ML-r2SCAN+rVV10 with HSE06 band edges predicts that Li replacing Ac in monoclinic AcNa₃Sc₂Te₆ [C2/m, No. 12] (under the most favorable growth conditions for the defect) (remark: further charges may be stable) has a midgap formation energy of 0.0 eV. ML-r2SCAN with HSE06 band edges predicts that N on Sb's site in TiCoSb [F-43m] (in the growth that favours it most) (remark: further charges may be stable) has a midgap formation energy of 6.6 eV.